Machine-learning estimates for possibly hypothetical materials:

With ML-r²SCAN+rVV10, we obtain for the NiAl(110)/monolayer GaSe junction a unrelaxed work of separation of 0.32 J/m².
With ML-r²SCAN+rVV10 with HSE06 band edges, we obtain for an Ir(001) coating on YF3(111) an electron barrier of 4.84 eV.
Calculations on K4NaSnWO3F9 [P21/m] with ML-DFT-r2SCAN yield an energy of formation of -2.86 eV/atom.
Calculations on the Mg_Hf–Hf_Mg double antisite in HfMg4N4 [P-1, triclinic] (charge: 0) with ML-DFT-r2SCAN yield an energy to exchange two nearby atoms of 0.90 eV.
With an ML model of the study of adsorption in HSE06+D4 (starting from r²SCAN+rVV10's structures), we obtain for the (001) surface of HgGa3As2Te2 [P-4m2] an adsorption energy of O by HSE06+D4 of 1.98 eV.
Calculations on Ba16O32VZr7 [P4/mmm, tetragonal] with ML-DFT-r2SCAN yield an electronic permittivity of 4.26.
Calculations on Co5Hf6 [Pca21, orthorhombic] with ML-DFT-r2SCAN yield a predicted band gap of 0.00 eV.
With ML-r²SCAN and r²SCAN+rVV10, we obtain for BiInKPSb2 [Pnma, orthorhombic] a static permittivity of 17.0.
Calculations on AlB2(0001) [P6/mmm]/La2O2Se(0001) [P-3m1] with ML-r²SCAN+rVV10 with HSE06 band edges (remark: this method failed a lab check) yield an electron barrier of 1.44 eV.
With ML-DFT-r2SCAN, we obtain for Ag14As12O37 [Imm2] an energy of formation of -0.92 eV/atom.
Calculations on Zr0.87Al0.13O0.774N0.774 glass with ML-DFT-r2SCAN (remark: a learned potential made the glass) yield a static dielectric constant of 27.4.
With ML-r²SCAN+rVV10 with HSE06 band edges, we obtain for substitutional N on the P site (N_P) in Ge2Na3P3Sn [Cm, monoclinic] (growth conditions giving the lowest defect formation energy) (remark: further charges may be stable) a formation energy with Fermi level in mid gap of 1.68 eV.
Calculations on Be3Pd/a-HfO2 with ML-DFT-r2SCAN (remark: a learned potential made the glass) yield a unrelaxed work of separation of 3.26 J/m².
With ML-r²SCAN+rVV10, we obtain for Ni(100) [Fm-3m]/SrO2(001) [I4/mmm] (remark: this method failed a lab check) a work of separation of 3.83 J/m².
With ML-DFT-HSE06, we obtain for the (11-20) surface of AgLaO2 [R-3m, rhombohedral] (from the bulk band edges) an ionization energy of 5.07 eV.
With ML-r²SCAN with hybrid band edges, we obtain for a-Dy0.7Si0.3O1.65 in contact with 4H-SiC (remark: a learned potential made the glass; this method failed a lab check; 4f levels left out) an electron barrier of 1.00 eV.